At the ML-HSE06+SOC level, the junction between Ga0.3125In0.6875P and Ga0.5Al0.5As grown on InP(001) (remark: this method failed a lab check) shows a valence band offset (first layer relative to the second layer) of -0.22 eV.
At the ML-r2SCAN level, V2IrCu (space group P1) shows a heat of formation of -0.29 eV per atom.
At the ML-r2SCAN with HSE06's shift level, non-crystalline Hf–Al–Si–O–N (22.3 at.% Hf, 10.2 at.% Al, 6.6 at.% Si, 36.5 at.% O and 24.4 at.% N) (remark: a learned potential made the glass; this method failed a lab check) shows a predicted optical band gap (Tauc) of 3.84 eV.
At the ML-r2SCAN with hybrid band edges level, amorphous Si0.7Mg0.3O1.7 on Ge (remark: a learned potential made the glass; this method failed a lab check) shows an electron barrier height of 3.95 eV.
At the ML-r2SCAN level, TlTaNb12O33 (space group Pmmm) shows a predicted electronic band gap of 1.83 eV.
According to ML-r2SCAN, Sc2SnO5 (space group Cmcm) has a predicted electronic band gap of 4.23 eV.
According to ML-r2SCAN+rVV10, Cs3VTe4 (space group Pnma) has a m_e* of 2.9 m₀.
At the ML-r2SCAN+rVV10 with HSE06 band edges level, the hexagonal SrAg5(0001)/tetragonal NaMgAs(001) interface (remark: this method failed a lab check) shows an electron barrier height of 0.59 eV.
According to ML-HSE06, SrRh2P2 (space group I4/mmm) has a predicted electronic band gap of 0.00 eV.
According to ML-r2SCAN+rVV10, NaInTe2 (space group I4/mcm) (temperature: 300) has an isotropic average of the lattice thermal conductivity tensor at 300 K without isotopic disorder (phonon Boltzmann equation, r2SCAN meta-GGA) of 0.84 W/(m K).
According to ML-r2SCAN, Pr3CoGe2 (space group Pnma) has a heat of formation of -0.67 eV per atom.
At the ML-r2SCAN+rVV10 level, non-crystalline Sn–Zn–Ga–O (18.7 at.% Sn, 17.5 at.% Zn, 3.6 at.% Ga and 60.2 at.% O) (remark: a learned potential made the glass) shows a mass density of 6.18 g cm⁻³.
At the ML-r2SCAN+rVV10 with HSE06 band edges level, the interface between iridium(111) and tantalum pentoxide (110) shows an electron barrier height of 2.27 eV.
At the ML-r2SCAN level, CaPm31N31S(110) surface (space group I4mm) (remark: 4f levels left out) shows an E_vac − E_VBM of 3.08 eV.
According to ML-r2SCAN+U, Cs3MnO4(101) surface (space group Pnma) (from the bulk band edges) has an E_vac − E_VBM of 3.11 eV.
According to ML-r2SCAN+rVV10, the (10-10) surface of Sr3YNbGe3C54 (space group P-31m) has an electron work function of 4.15 eV.
At the ML-r2SCAN level, the (010) surface of CaYScTiO6 (space group Pc) shows an E_vac − E_VBM of 6.38 eV.
According to ML-r2SCAN, Cu2GaBO4 (space group P2) has a predicted electronic band gap of 0.76 eV.
According to ML-r2SCAN with hybrid band edges, the a-Ta0.8Ti0.2O2.4/gallium arsenide insulator-semiconductor interface (remark: a learned potential made the glass; this method failed a lab check) has an electron barrier height of 1.01 eV.
According to ML-r2SCAN, half-Heusler ThRhSb has an isotropic average of the lattice thermal conductivity tensor at 300 K without isotopic disorder (phonon Boltzmann equation, r2SCAN meta-GGA) of 4.0 W/(m K).
At the ML-r2SCAN+rVV10 level, the Ti2CCl2/monolayer bismuth oxyiodide contact shows a work of separation without relaxation of 0.23 J/m^2.
According to an ML model of a dielectric-dependent hybrid+SOC, β-Al0.5In0.25Ga1.25O3/β-Al1.25In0.25Ga0.5O3 on β-AlIn0.25Ga0.75O3(010) (remark: this method failed a lab check) has a conduction band offset (second layer relative to the first layer) of 0.53 eV.
At the ML-r2SCAN+rVV10 on a learned potential's paths level, Ca migration by the vacancy mechanism in CaSn4Te5 (space group Immm) (charge: 2, path: the easiest) shows a migration energy barrier of 1.34 eV.
At the ML-HSE06 level, ZnNiGe2O6 (space group C2/c) shows a predicted electronic band gap of 3.61 eV.
At the ML-r2SCAN+rVV10 level, Na2SeS (space group Fmmm) (remark: without LO-TO splitting) shows a maximum zone-center phonon frequency (no LO-TO splitting) of 361 cm^-1.
At the ML-r2SCAN level, La3Al5SiO14 (space group P3) shows an effective mass of holes of 5.8 m₀.
According to ML-r2SCAN, BaPdIn4(010) surface (space group Pmma) has a γ_surf of 0.70 J/m^2.
At the ML-r2SCAN level, MnHf2P3(10-12) surface (space group P-3m1) shows an electron work function of 4.14 eV.
According to ML-r2SCAN+rVV10 with HSE06 band edges, hexagonal perovskite Ba5Ta4O15(0001) covered by cubic sodium fluoride (100) has a valence band offset (film relative to the substrate) of -2.24 eV.
According to ML-r2SCAN, Y8V3PS4 (space group R-3m) has a rigidity modulus of 45.2 GPa.
At the ML-HSE06 level, the point defect N_Te in BaPdTe (space group I4_1md) (remark: further charges may be stable) shows a transition level ε(0/-) measured from the VBM of 0.60 eV.
At the ML-r2SCAN level, Sb3Mn/a-Al2O3 (remark: a learned potential made the glass; this method failed a lab check) shows an effective work function of the metal on the dielectric of 4.66 eV.